Properties predicted by machine learning for real and hypothetical materials (not first-principles results).

Calculations on Sr$_3$VSbO$_7$ (space group I4mm, No. 107) with ML-r²SCAN+U and HSE06 yield a highest longitudinal piezoelectric constant e of 1.00 C/m².
With ML-r²SCAN, we obtain for CaLa4Co (space group P21/m) a largest sphere-integrated spin magnetic moment of 0.33 μB.
With ML-r²SCAN+rVV10, we obtain for K$_2$CaYbSb$_2$ (space group P-1, No. 2) an electron density-of-states effective mass of 0.71 m_0.
Calculations on YAlO$_4$ (space group C2/c, No. 15) with ML-r²SCAN+rVV10 yield a predicted lowest direct bandgap of 4.46 eV.
Calculations on Hf$_4$Ni$_2$Zn$_5$ (space group P2/m, No. 10) with ML-r²SCAN yield a ρλ of 15.1 ×10⁻¹⁶ Ω m².
Calculations on La$_2$Y$_4$Al$_9$Pt$_3$ (space group R-3m, No. 166) with ML-r²SCAN yield an interband contribution to ε$_2$ at 1 eV of 34.2.
Calculations on Mg$_4$Co$_2$Si$_3$ (space group C2/m, No. 12) with ML-r²SCAN yield a universal anisotropic index of 0.71.
With ML-r²SCAN, we obtain for MgAg$_2$Sn (space group Fm-3m, No. 225) an interband contribution to ε$_2$ at 0.5 eV of 19.2.
With ML-r²SCAN+rVV10, we obtain for AgPd$_2$Se$_4$ (space group Fd-3m, No. 227) a longitudinal sound velocity of 3.80 km/s.
With ML-r²SCAN, we obtain for MgAg$_4$Al$_3$ (space group Pmma, No. 51) a minimum plasma frequency of 5.57 eV.
With ML-r²SCAN, we obtain for Bi2FePtSi4 (space group Amm2) an E$_{coh}$ per atom of 4.22 eV atom⁻¹.
With ML-r²SCAN, we obtain for Sr$_3$Ta$_4$MnO$_{14}$ (space group P-1, No. 2) (evaluated at temperature T = 300 K) a lattice thermal conductivity along the c axis of 2.65 W/m·K.
Calculations on Cu2PrO4 (space group No. 15) with ML-PBEsol+U yield a refractive index (RI) of 2.94.
With ML-r²SCAN, we obtain for YMgAl$_3$ (space group Cmcm, No. 63) a reflectance at 650 nm of 60.5 %.
With ML-r²SCAN, we obtain for Ca28Ga11 (space group Imm2) a negative of the ratio of the real to the imaginary part of the permittivity at 633 nm of 0.31.
Calculations on P-3m1 La2O2Se(0001) on F-43m AgI(110), fit 3 with ML-r²SCAN+rVV10 yield an interface dipole barrier of -1.02 eV.